This document contains no calculations or measurements, only machine-learned estimates of what each named method would give. Some random noise has been added.

The predicted interface segregation energy (referenced to the dopant inside the semiconductor, negative if the best interface site attracts it) for the Te_Si substitutional defect placed at the a-Al2Ti2O7-on-silicon(100) interface (remark: an idealized interface; a learned potential made the glass), using ML-estimated r2SCAN meta-GGA, is -0.95 eV.
Checked the ML-estimated r2SCAN meta-GGA work of separation (relaxed, with the impurity staying on whichever surface gives the lower energy) for Ti-ended Ti2AlN(0001) (211 MAX structure) covered first with 0.56 ML of silicon and then with thallium(0001) (remark: not checked against measurements) and got 1.44 J m-2.
The table lists the ML-estimated r2SCAN meta-GGA interfacial dopant segregation energy for the TiNi3/silicon(111) heterointerface hosting the Sn_Si substitutional defect (remark: an idealized interface) as about -0.5 eV.
With exchange and correlation described by ML-estimated HSE06 hybrid DFT, the binding energy of the complex (positive = bound) for neutral defects for $\mathrm{Cd_{Hf}}$–$\mathrm{Co_{Hf}}$ in o-hafnium oxide (Pca2$_{1}$) is 0.43 eV.
The ML-estimated r2SCAN meta-GGA prediction for the relaxed separation work of the indium(101)-on-hafnium monosilicide (111) (FeB structure) interface carrying chromium at an areal density of 9.3 nm^-2 (remark: not checked against measurements) is about 2.68 J m-2.
The ML-estimated HSE06 hybrid DFT functional places the binding energy of the complex for neutral pair from neutral constituents (isolated defects minus complex) for a defect pair of Ag at a substitutional site and Cl at a substitutional site in silicon (Si) at 2.5 eV.
The dopant segregation energy obtained with ML-estimated r2SCAN meta-GGA for an extra scandium atom between lattice sites at the junction of LaOs2 and silicon(111) (remark: an idealized interface) is -2.66 eV.
For C on O's site next to interstitial Ag in rutile SnO2 (P42/mnm), the association energy (isolated defects minus complex) for neutral pair from neutral constituents expected from ML-estimated HSE06 hybrid DFT is about 2.4 eV.
Next is osmium(0001) deposited over 1/4 ML of sulfur on nickel germanide (111) (MnP structure) (remark: this method has passed no lab check, and failed one on pairs that react), where ML-estimated r2SCAN+rVV10 puts the relaxed separation work (lower of the values for leaving the impurity on the film or on the substrate) at 1.2 J m-2.
The table lists the ML-estimated r2SCAN meta-GGA relaxed work of separation for the CuAu(101)/silicon carbide (11-20) (4H structure) boundary decorated with a sheet density of 1.0e15 nitrogen atoms per cm² (remark: not checked against measurements) as 1.2 J m-2.
Here the relaxed interfacial work of separation for the gold(111)/barium tungstate (001) (scheelite structure) interface with a sheet density of 2.1e14 sulfur atoms per cm² (remark: not checked against measurements) is given by ML-estimated r2SCAN meta-GGA as 0.3 J m-2.
If you need the work of separation (relaxed separated slabs minus the joined interface, per unit area, with the impurity on its preferred side) for the Al3Sc(111)/titanium disilicide (001) (C49 structure) boundary decorated with an amount of chlorine equivalent to 0.95 ML (remark: this method has passed no lab check, and failed one on pairs that react), ML-estimated r2SCAN+rVV10 gives 0.53 J m-2.
According to ML-estimated r2SCAN meta-GGA, the film-substrate work of separation (including relaxation, with the impurity remaining on the surface where it is more stable) for titanium carbide (110) (rock salt structure) coated with cobalt(0001), with 0.60 ML of manganese at the boundary (remark: not checked against measurements) equals 4.6 J m-2.
The table lists the ML-estimated HSE06 hybrid DFT binding energy of the complex (positive if bound) for neutral pair from neutral constituents for Al on Zr's site next to Pd on Zr's site in HfZrO4 (Pc, an ordered alloy) as about 0.8 eV.
What does ML-estimated HSE06 hybrid DFT give for the Eb for neutral pair from neutral constituents (> 0 is attractive) of a Nb substitutional next to Mn in an interstitial position in diamond-cubic Ge (No. 227)? 1.6 eV.
